Estimates, from a fitted model

For each compound: ML-estimated ionization energy IE [eV]; ML-estimated Young modulus [GPa]; ML-estimated fundamental band gap [electron volts]
ClHgI = 7.20 16.2 3.11
FN$_3$OPbSi$_2$ = 6.80 110 3.44
Zn$_{0.2}$Sn$_{1.8}$N$_2$ = 5.30 161 1.49
Al$_3$As$_2$Cs$_{12}$GaSb$_6$ = 2.20 17.9 1.10
FeCSH$_6$Cl$_3$ = 6.43 17.4 3.07
Ga$_{0.01}$B$_{0.99}$N = 7.05 639 5.99
Ca(AgS)2 = 5.54 67 2.17
AsH$_3$ = 7.12 10.7 5.30
GdMg$_3$P$_3$ [R-3] = 4.88 102 1.39
K4Y3Zn2Cl17 = 8.03 22.7 5.91
CH$_6$NPtBr$_3$ = 6.20 15.9 2.09
BaS$_3$Si = 6.13 39.1 4.06
GeO [Pnma] = 5.94 70 2.36
InP$_{0.6}$Sb$_{0.4}$ = 5.20 70 0.60
Al$_4$Sn$_3$ = 4.74 75 0.59
Sn0.95Ge0.05Se = 4.89 44.0 0.85